Please note that all values here are machine-learned estimates of the indicated method's results, not actual calculations or measurements. Some random noise has been added.

ML-estimated r2SCAN | one tellurium atom in place of a host Ge atom at the plane of contact between Ru (hcp) and Ge(110) (remark: an idealized interface) | segregation energy (minimum dopant energy over interface sites minus its energy within the semiconductor) | -2.1 eV
The entry for a single antimony atom replacing Si at the interface of Si(110) with an overlayer of VSi<sub>2</sub> (remark: an idealized interface) records the ML-estimated r2SCAN energy of segregation (dopant at the optimal interface site minus dopant in the semiconductor) as -0.9 eV.
If you need the bulk-to-interface transfer energy (dopant energy at the best interface site minus that in the semiconductor) for an interstitial fluorine atom in the interfacial region of VNi<sub>2</sub> (relaxed from COD 1523674)/Ge(100) (remark: an idealized interface), ML-estimated r2SCAN gives about -0.72 eV.
Entry for a single tin atom replacing Si at the interface that Si(100) forms with a-Nb<sub>2</sub>O<sub>5</sub> (remark: an idealized interface; a learned potential made the glass): ML-estimated r2SCAN segregation energy per atom (most stable interface position minus a position inside the semiconductor) = about 0.0 eV.
Property: interface segregation energy (referenced to the dopant inside the semiconductor, negative if the best interface site attracts it); system: substitutional arsenic at an interface site in the NbSi<sub>2</sub> (CrSi2 type)/Ge(110) stack (remark: an idealized interface); ML-estimated r2SCAN value: about -1.4 eV.
Turning to a single vanadium interstitial at the Ge(100) face beneath a layer of ZrSi<sub>2</sub> (remark: an idealized interface), the ML-estimated r2SCAN segregation energy (energy change on moving the dopant from inside the semiconductor to its most stable interface site) amounts to about -2.8 eV.
The ML-estimated r2SCAN data give the dopant segregation energy (positive if the dopant prefers the semiconductor interior to every interface site) for an extra silver atom between lattice sites at the interface between LaPd<sub>3</sub> and Si(100) (remark: an idealized interface) as -2.4 eV.
